* Ca2Ta2O7 (P-1), Ca vacancy (V_Ca) diffusion, ion charge: 2, path: the easiest: ML-HSE06 on a learned potential's paths barrier height for migration 1.40 eV
* Ru(0001) coating on MgF2(101): ML-r²SCAN+rVV10 with HSE06 band edges Schottky barrier height for electrons 3.40 eV
* CaV2O6 (C2/m), O-site N (N_O): ML-r²SCAN with HSE06 band edges (remark: further charges may be stable) (-/0) charge transition level above the VBM 2.32 eV
* Os3Sr/a-Al2O3 interface: ML-DFT-r2SCAN (remark: a learned potential made the glass; this method failed a lab check) effective gate work function φm,eff 3.30 eV
* AlGaN2(0001) covered by PdAs2: ML-DFT-r2SCAN interfacial energy σ 1.77 J m⁻²
* CsTlHfSeS2 (Cmcm), (010)-oriented surface: ML-DFT-r2SCAN ionization potential (IP) 3.31 eV
* Cs2WO2Cl2F2 (Imm2): ML-DFT-r2SCAN bulk modulus 15.3 GPa
* a-Te-Si-Ge (32 at.% Si and 10 at.% Ge, balance Te): ML-r²SCAN+rVV10 (remark: a learned potential made the glass) mass density 4.44 g/cm³
* Re4MnC3 (P-6m2), (0001) surface: ML-RPBE RPBE-calculated adsorption energy E_ads for OH -0.68 eV
* Pnma IrGe(001) on Pnma GeS(100): ML-r²SCAN+rVV10 with HSE06 band edges (remark: this method failed a lab check) Schottky barrier height for electrons 0.91 eV
* Sb3NbO5 (Pm-3m), (210) surface: ML-DFT-r2SCAN γ_surf 0.12 J m⁻²
* (SiO2)0.925(La2O3)0.075 glass: ML-r²SCAN+rVV10 (remark: a learned potential made the glass) mass density 2.87 g/cm³